Estimates from a network trained on simulations (not first-principles results).

[ML-r2SCAN+rVV10] glassy Te0.83B0.17 (remark: a learned potential made the glass): elastic modulus = 20.0 GPa
[ML-DD-RSH-CAM] Na2SrP4O12 (#82), Na interstitial (remark: further charges may be stable): (0/+) charge transition level above the VBM = 8.97 eV
[ML-r2SCAN with HSE06 band edges] Hf3Si2 on AlGaSb2(110) (remark: this method failed a lab check): E_c − E_F at the interface = 0.41 eV
[ML-r2SCAN+rVV10 with HSE06 band edges] tetragonal Ba2ZrO4(001) covered by tetragonal NbP(001) (remark: this method failed a lab check): E_c − E_F at the interface = 0.42 eV
[ML-HSE] Cs2PdBr5 (#123): predicted band-gap energy = 0.74 eV
[ML-r²SCAN] ScZrMo4 (#216), (100) facet: work function = 3.68 eV
[ML-r2SCAN with HSE06 band edges] Mg5Co2Ti7N14 (#12), Ni replacing Co (remark: further charges may be stable): (-/0) charge transition level above the VBM = 1.01 eV
[ML-HSE] KTe3O6F (R-3), (0001) surface, from the bulk band edges: valence band maximum below the vacuum level = 5.78 eV
[ML-r²SCAN] La4Hf3O12 (#148): bulk modulus K = 162 GPa
[ML-HSE06 on a learned potential's paths] AlIn3Sb2N2 (#8), N diffusion via vacancies, ion charge: -3, path: the easiest: diffusion energy barrier = 1.85 eV
[ML-HSE] MgHg2S3 (#36), Ni replacing Mg (remark: further charges may be stable): (0/+) charge transition level above the VBM = 0.22 eV
[ML-r²SCAN] ZrRh2AgGa4 (#166): plasma energy = 4.69 eV
[ML-r²SCAN] crystalline Ti3Nb on amorphous SiO2 (remark: a learned potential made the glass; this method failed a lab check): EWF = 3.77 eV
[ML-r2SCAN+rVV10] Ag2PbGeBr6 (#5): average electron effective mass = 0.65 m0
[ML-r2SCAN+rVV10] CaBeSi2S6 (I4/mcm), (211) surface: surface energy γ = 0.44 J/m2
[ML-r2SCAN+rVV10] Y2Mg2Ge2Te (#166): bulk modulus K = 61 GPa
[ML-r2SCAN+rVV10 with HSE06 band edges] Mg2Al2Se5 (#164), N replacing Se, in the growth that favours it most (remark: further charges may be stable): formation energy ΔE_f with the Fermi level at the center of the bandgap = 1.40 eV
[ML-r²SCAN] KLu2AgS4 (Cmcm): m_h* = 0.76 m0
[ML-r²SCAN] Ca3Ag4Al2 (C2/m): predicted band-gap energy = 0.00 eV
[ML-r²SCAN] CoPd2Sn4 (R-3m): modulus of elasticity in shear = 39.6 GPa
[ML-r²SCAN] Ca3Ta on amorphous Al2O3 (remark: a learned potential made the glass): rigid work of separation = 2.85 J/m2
[ML-HSE] InV2O6 (#14): predicted band-gap energy = 2.21 eV
[ML-TASK] K3IO5 (#88): predicted band-gap energy = 3.31 eV
[ML-r2SCAN+rVV10] Ca16Zn7ReSb16 (#150): bulk modulus K = 45.8 GPa